Estimates for ideal, clean interfaces

rock-salt TbN(100) on tetragonal AgYTe<sub>2</sub>(001) by ML-r²SCAN+rVV10 → work of interfacial separation 0.7 J/m²
P63/mmc Ta3AlC2(0001) on Pm-3m Cu3Au(100) by ML-r²SCAN+rVV10 → work of interfacial separation 4.6 J/m²
Cmcm ScGe(010) on P63/mmc Co(0001) by ML-r²SCAN+rVV10 → work of interfacial separation 2.7 J/m²
tetragonal CoGa<sub>3</sub>(001) on cubic HfPdSn(100) by ML-r²SCAN+rVV10 (remark: this method failed a lab check: work of separation) → work of interfacial separation 3 J/m²
F-43m ZnS(110) on Pnma SrCaSn(100) by ML-r²SCAN+rVV10 → work of interfacial separation 0.9 J/m²
orthorhombic PtGe(001) on rhombohedral InF<sub>3</sub>(01-12) by ML-r²SCAN+rVV10 (remark: this method failed a lab check: work of separation) → work of interfacial separation 0.7 J/m²
P63/mmc TiSe(10-10) on I-42d CuInSe2(110) by ML-r²SCAN+rVV10 (remark: this method failed a lab check: work of separation) → work of interfacial separation 0.8 J/m²
monoclinic Ta<sub>2</sub>O<sub>5</sub>(100) on rhombohedral Sb<sub>2</sub>Te<sub>2</sub>Se(0001) by ML-r²SCAN+rVV10 → work of interfacial separation 0.3 J/m²
ferroelectric orthorhombic HfO<sub>2</sub>(100) on tetragonal CaMoO<sub>4</sub>(001) by ML-r²SCAN+rVV10 → work of interfacial separation 2.3 J/m²
MAX-phase Zr<sub>2</sub>InN(10-10) on rhombohedral KHoS<sub>2</sub>(10-14) by ML-r²SCAN+rVV10 (remark: this method failed a lab check: work of separation) → work of interfacial separation 0.7 J/m²
I4/mmm Pa(101) on I41/amd LuPO4(110) by ML-r²SCAN+rVV10 (remark: this method failed a lab check: work of separation) → work of interfacial separation 1.5 J/m²
R3̄m RbLaS₂(101̄4) with a Fm3̄m Al(111) overlayer by ML-r²SCAN+rVV10 (remark: this method failed a lab check: work of separation) → work of interfacial separation 0.6 J/m²
TaN(10−11) (ε-TaN structure)/Ba(110) interface by ML-r²SCAN+rVV10 (remark: this method has passed no lab check, and failed one on pairs that react) → work of separation (WoS) 1.9 J/m²
L12 VRh<sub>3</sub>(111) on fluorite-type NiSi<sub>2</sub>(110) by ML-r²SCAN+rVV10 → work of interfacial separation 4.3 J/m²
cubic AlAs(111)A on rhombohedral Sb<sub>2</sub>TeSe<sub>2</sub>(0001) by ML-r²SCAN+rVV10 → work of interfacial separation 0.5 J/m²
R-3m B6As(01-12) on Fm-3m CaF2(110) by ML-r²SCAN+rVV10 → work of interfacial separation 1.2 J/m²
hexagonal TaB<sub>2</sub>(0001) on orthorhombic Mo<sub>2</sub>C(010) by ML-r²SCAN+rVV10 → work of interfacial separation 5.4 J/m²
hexagonal Zn(0001) on trigonal Ti<sub>6</sub>O(10-10) by ML-r²SCAN+rVV10 → work of interfacial separation 3.3 J/m²
hexagonal Tc(10-10) on β′-TaRu(101) by ML-r²SCAN+rVV10 → work of interfacial separation 5 J/m²
D03 LaMg<sub>3</sub>(110) on hexagonal Nb<sub>4</sub>AlC<sub>3</sub>(0001) by ML-r²SCAN+rVV10 → work of interfacial separation 2.8 J/m²
Fm-3m NbN(100) on F-43m DyNiSb(110) by ML-r²SCAN+rVV10 (remark: this method failed a lab check: work of separation) → work of interfacial separation 1.8 J/m²
fcc Ac(111) on γ′-Cu<sub>3</sub>Al(001) by ML-r²SCAN+rVV10 → work of interfacial separation 2.5 J/m²
bcc Nb(110) on antifluorite Na<sub>2</sub>O(111) by ML-r²SCAN+rVV10 (remark: this method failed a lab check: work of separation) → work of interfacial separation 0.4 J/m²
P-3m1 AgScSe2(0001) on P41212 TeO2(110) by ML-r²SCAN+rVV10 → work of interfacial separation 0.6 J/m²